Surrogate-model predictions for known or invented materials (not calculations)

## monoclinic AlCrIn2S6 [C2/c], Cr_Al
ML-r²SCAN with HSE06 band edges results
remark: further charges may be stable
transition level above valence band (0/-1): 2.0 eV

## Ta3MoIrPd3 [P4/mmm], Ta and Mo on each other's sites, charge: 0
ML-r²SCAN results
energy to exchange two nearby atoms: -0.1 eV

## orthorhombic Ag15Cs4EuP2S17 [Pmm2]
ML-r²SCAN+rVV10 results
bulk modulus: 36 GPa

## trigonal CF2Ho2 [P-3m1]
ML-HSE06+D3 results
formation energy: -2.7 eV per atom

## triclinic HIn2O8P2Rb [P-1], Vac_Rb
ML-r²SCAN with HSE06 band edges results
remark: further charges may be stable
transition level above valence band (0/-1): 1.4 eV

## orthorhombic PbSe [Cmcm], (130) surface
ML-r²SCAN+rVV10 results
ionization energy: 4.8 eV

## cubic ZrO2 (111)/BiFeS3 (11-20) (R3c) heterointerface
ML-r²SCAN+rVV10 with HSE06 band edges results
valence offset (film less substrate): -1.9 eV

## amorphous Hf2Y2O7/GaN
ML-r²SCAN with hybrid band edges results
remark: a learned potential made the glass; this method failed a lab check
electron barrier: 1.7 eV